Estimated by a model fitted to DFT

Pd(111)–WSi2(110) (molybdenum disilicide type) interface by ML-r²SCAN+rVV10 (remark: this method has passed no lab check, and failed one on pairs that react) → work of separation 4.26 J/m²
Ta2O5(100)/Cs2O(0001) interface by ML-r²SCAN+rVV10 → work of separation 0.53 J/m²
Rh(001)–Pd2Si(0001) (Fe2P type) interface by ML-r²SCAN+rVV10 (remark: this method has passed no lab check, and failed one on pairs that react) → work of separation 3.73 J/m²
Fm-3m Ni(100) on I4/mmm Bi2O2Se(103) by ML-r²SCAN+rVV10 (remark: this method failed a lab check: work of separation) → work of separation 2.01 J/m²
WB2(0001)/hexagonal Si3N4(10-10) interface by ML-r²SCAN+rVV10 (remark: this method failed a lab check: work of separation) → work of separation 3.84 J/m²
Ca4P2O(001)/NaF(100) interface by ML-r²SCAN+rVV10 → work of separation 0.63 J/m²
Ni(111)/YCu5(0001) interface by ML-r²SCAN+rVV10 → work of separation 3.9 J/m²
Pm-3n V3Ge(111) on Pnma Ca3SiO(110) by ML-r²SCAN+rVV10 (remark: this method failed a lab check: work of separation) → work of separation 1.81 J/m²
Nb5Si3(100)/Nb2Se3(10-1) interface by ML-r²SCAN+rVV10 → work of separation 1.89 J/m²
W5Si3(100)/Ni3Ge(100) interface by ML-r²SCAN+rVV10 → work of separation 4.66 J/m²
Ag2F(01-11)/Be(0001) interface by ML-r²SCAN+rVV10 → work of separation 1.92 J/m²
LiZn(111)/YH2(111) interface by ML-r²SCAN+rVV10 → work of separation 0.91 J/m²
TiIr3(110)/Nb5Te4(110) interface by ML-r²SCAN+rVV10 → work of separation 2.68 J/m²
Pb(111) on PbF2(111) (fluorite structure) by ML-r²SCAN+rVV10 (remark: this method failed a lab check: a work of adhesion's change between two substrates) → work of separation 0.41 J/m²
TiSe2(0001)/TaMoN(001) interface by ML-r²SCAN+rVV10 → work of separation 1.39 J/m²
HoRh(100)/AlF3(01-12) interface by ML-r²SCAN+rVV10 (remark: this method failed a lab check: work of separation) → work of separation 1.28 J/m²